Surrogate-model predictions

Formula, Symmetry, System, Functional, Result
HfZrO4, Pc, "N on O's site next to interstitial O, an ordered alloy", ML-estimated HSE, binding energy (positive if they attract) (between neutral defects) 1.3 eV
HfO2 (hafnium oxide), Pca21, pair made of a Hf antisite on the O site and a N dopant on an O site (HfO–NO), ML-estimated HSE, binding energy (positive if they attract) (between neutral defects) 2.97 eV
bixbyite indium oxide, Ia-3, pair made of a Se dopant on an O site and a Sr dopant on an In site (SeO–SrIn), ML-predicted HSE, binding energy (positive if they attract) (between neutral defects) 0.98 eV
beta-gallium oxide, C2/m, pair made of a Ti dopant on a Ga site and the Cu interstitial (Ti_Ga–Cu_i), ML-estimated HSE, binding energy (positive if they attract) (Ti_Ga(+1) + Cu_i(+2) → Ti_Ga–Cu_i(+3)) -0.76 eV
monoclinic ZrO2, P21/c, interstitial H next to interstitial Ni, ML-HSE, binding energy (positive if they attract) (H_i(+1) + Ni_i(0) → H_i–Ni_i(+1)) 0.33 eV
alpha-quartz germanium dioxide, -, pair made of a Ca dopant on a Ge site and a Ta dopant on a Ge site (CaGe–TaGe), ML-HSE, binding energy (positive if they attract) (Fermi level at mid-gap) 1.68 eV
AlN (aluminum nitride), -, pair made of a Mn dopant on an Al site and a N vacancy (MnAl–VN), ML-predicted HSE, binding energy (positive if they attract) (Mn_Al(+1) + v_N(+1) → Mn_Al–v_N(+2)) 0.8 eV
4H-silicon carbide, P63mc, pair made of an O dopant on a C site and a Zr dopant on a C site (OC–ZrC), ML-estimated HSE, binding energy (positive if they attract) (O_C(0) + Zr_C(0) → O_C–Zr_C(0)) 1.55 eV
zinc blende boron arsenide, -, pair made of a La dopant on a B site and the Li interstitial (La_B–Li_i), estimated HSE, binding energy (positive if they attract) (Fermi level at the conduction band's bottom) 0.45 eV
beta-silicon nitride, -, pair made of the Li interstitial and a Si self-interstitial (Li_i–Si_i), ML-HSE, binding energy (positive if they attract) (between neutral defects) 2.38 eV
Si (silicon), -, pair made of Pd on a lattice site and the O interstitial (Pd_Si–O_i), ML-HSE, binding energy (positive if they attract) (between neutral defects) 0.57 eV
InP (indium phosphide), -, pair made of a Ti dopant on an In site and the F interstitial (Ti_In–F_i), surrogate HSE, binding energy (positive if they attract) (Fermi level at the valence band's top) 0.07 eV
ZnO (zinc oxide), -, pair made of a Zn antisite on the O site and the Cu interstitial (Zn_O–Cu_i), estimated HSE, binding energy (positive if they attract) (between neutral defects) 0.77 eV
GaN (gallium nitride), -, pair made of a N vacancy and the F interstitial (V_N–F_i), ML-HSE, binding energy (positive if they attract) (Fermi level at the conduction band's bottom) 1.6 eV
GaAs (gallium arsenide), -, pair made of a Mn dopant on a Ga site and the H interstitial (Mn_Ga–H_i), ML-estimated HSE, binding energy (positive if they attract) (Mn_Ga(-1) + H_i(-1) → Mn_Ga–H_i(-2)) -0.05 eV
InGaZnO4 (IGZO), P2/m, "pair made of a Fe dopant on a Zn site and a Na dopant on a Zn site (FeZn–NaZn), ordered alloy", ML-estimated HSE, binding energy (positive if they attract) (Fe_Zn(+1) + Na_Zn(0) → Fe_Zn–Na_Zn(+1)) 0.53 eV
CuAu-I ordered In0.5Ga0.5As, -, "pair made of a Cl dopant on an As site and an Y dopant on a Ga site (ClAs–YGa), ordered alloy", surrogate HSE, binding energy (positive if they attract) (between neutral defects) 0.58 eV
zinc-blende ZnSe, F-43m, Al on Zn's site next to As on Zn's site, estimated HSE, binding energy (positive if they attract) (between neutral defects) 1.29 eV
hafnon (hafnium silicate), -, pair made of a Zn dopant on a Si site and the N interstitial (Zn_Si–N_i), ML-HSE, binding energy (positive if they attract) (Zn_Si(-2) + N_i(-1) → Zn_Si–N_i(-3)) -0.67 eV
alpha-Al2O3, R-3c, C on O's site next to interstitial Cl, estimated HSE, binding energy (positive if they attract) (C_O(-2) + Cl_i(-1) → C_O–Cl_i(-3)) 0.17 eV
cubic yttrium oxide, Ia-3, pair made of a Cd dopant on an Y site and a Si dopant on an Y site (CdY–SiY), ML-predicted HSE, binding energy (positive if they attract) (Cd_Y(-1) + Si_Y(-1) → Cd_Y–Si_Y(-2)) 0.28 eV
CdTe (cadmium telluride), -, pair made of an Al dopant on a Cd site and the Fe interstitial (Al_Cd–Fe_i), ML-estimated HSE, binding energy (positive if they attract) (between neutral defects) 0.11 eV
cubic Sc2O3, Ia-3, vacancy of O next to interstitial Li, ML-estimated HSE, binding energy (positive if they attract) (between neutral defects) 1.25 eV
2H-tungsten diselenide, -, pair made of a Hf dopant on a W site and a P dopant on a Se site (HfW–PSe), surrogate HSE, binding energy (positive if they attract) (Fermi level at the valence band's top) 0.27 eV
C (carbon), Fd-3m, pair made of N on a lattice site and Si on a lattice site (NC–SiC), ML-HSE, binding energy (positive if they attract) (N_C(+1) + Si_C(0) → N_C–Si_C(+1)) 1.14 eV
GaSb (gallium antimonide), -, pair made of a Cu dopant on a Ga site and a Ga vacancy (CuGa–VGa), estimated HSE, binding energy (positive if they attract) (Cu_Ga(0) + v_Ga(-1) + h⁺ → Cu_Ga–v_Ga(0)) 0.53 eV
sinoite (disilicon dinitride oxide), -, pair made of an I dopant on a N site and a Si vacancy (IN–VSi), ML-HSE, binding energy (positive if they attract) (Fermi level at the conduction band's bottom) 2.01 eV
alpha-quartz SiO2, P3221, interstitial F next to interstitial Na, ML-estimated HSE, binding energy (positive if they attract) (F_i(-1) + Na_i(+1) → F_i–Na_i(0)) 1.41 eV
CaF2, Fm-3m, Ca on F's site next to Ge on Ca's site, estimated HSE, binding energy (positive if they attract) (Ca_F(+4) + Ge_Ca(+2) → Ca_F–Ge_Ca(+6)) -0.45 eV
hexagonal boron nitride, -, pair made of a C dopant on a N site and the vanadium interstitial, ML-predicted HSE, binding energy (positive if they attract) (C_N(-1) + vanadium_i(+1) → C_N–vanadium_i(0)) 2.22 eV
zinc blende Si0.5Ge0.5, -, "pair made of a vanadium dopant on a Ge site and the Mn interstitial, ordered alloy", surrogate HSE, binding energy (positive if they attract) (Fermi level at the valence band's top) 0.32 eV
zircon-type ZrSiO4, -, pair made of a Ga dopant on a Si site and the Cr interstitial (Ga_Si–Cr_i), ML-estimated HSE, binding energy (positive if they attract) (Ga_Si(-1) + Cr_i(+3) → Ga_Si–Cr_i(+2)) 1.66 eV